Rough figures, taken from calculations and perturbed at random.

Note on the amorphous ZrO2–crystalline Hf interface, with 2 interfacial O atoms per nm² (remark: a learned potential made the glass): W_sep (unrelaxed) with approximate DFT (r2SCAN) is 4.3 J/m2.
The approximate r2SCAN+rVV10 number for the Wad (unrelaxed) of Pd(110)/ML PtTe2 is about 2.3 J/m2.
If approximate DFT (r2SCAN) is used for the amorphous ZrO2–Co3Ir interface (remark: a learned potential made the glass), the resulting W_sep (unrelaxed) is 2.07 J/m2.
We report the approximate DFT (r2SCAN) W_sep (unrelaxed) for the amorphous ZrO2–crystalline Ta3MoC4 interface, with 4.5 interfacial O atoms per nm² (remark: a learned potential made the glass) as about 3.4 J/m2.
In the case of the amorphous HfSiO4–crystalline RuTi interface, with 4.5 interfacial O atoms per nm² (remark: a learned potential made the glass), the W_sep (unrelaxed) from approximate DFT (r2SCAN) is about 2.60 J/m2.
The approximate r2SCAN+rVV10 Wad (unrelaxed) for TiN(110)/ML MoSe2 is 1.29 J/m2.
[approximate r2SCAN+rVV10] The Wad (unrelaxed) for Au(110)/ML SnSe2 is 1.17 J/m2.
Approximate r2SCAN+rVV10 puts the Wad (unrelaxed) for monolayer MoS2 on Pt(100) at about 1.72 J/m2.
The approximate DFT (r2SCAN) prediction for the W_sep (unrelaxed) of crystalline Pt3Au on amorphous Al2O3 with 2 O/nm² between them (remark: a learned potential made the glass) is 1.25 J/m2.
The approximate DFT (r2SCAN) number for the W_sep (unrelaxed) of the amorphous HfO2–Mg3Al interface (remark: a learned potential made the glass) is about 2.18 J/m2.
What does approximate r2SCAN+rVV10 give for the Wad (unrelaxed) of ZrSiSe/ML h-BN? 0.50 J/m2.
[approximate DFT (r2SCAN)] The W_sep (unrelaxed) for crystalline MoC on amorphous ZrO2 with 2 O/nm² between them (remark: a learned potential made the glass) is about 3.09 J/m2.
Entry for TiS2/ML InSe: approximate r2SCAN+rVV10 Wad (unrelaxed) = about 0.15 J/m2.
In the case of the amorphous ZrO2–Be3Co interface (remark: a learned potential made the glass), the W_sep (unrelaxed) from approximate DFT (r2SCAN) is about 2.95 J/m2.
We report the approximate DFT (r2SCAN) W_sep (unrelaxed) for the amorphous ZrO2–Ti3Co interface (remark: a learned potential made the glass) as 4.09 J/m2.
In this work, the Wad (unrelaxed) for AuIn2(111)/ML Bi2Te3 at the approximate r2SCAN+rVV10 level is about 0.70 J/m2.
The Wad (unrelaxed) obtained with approximate r2SCAN+rVV10 for 1T-TaS2/ML α-In2Se3 (tetrahedral In down) is 0.05 J/m2.
The value we adopt for the approximate DFT (r2SCAN) W_sep (unrelaxed) of the amorphous Al2O3–crystalline HfMo interface (remark: a learned potential made the glass) is 3.14 J/m2.
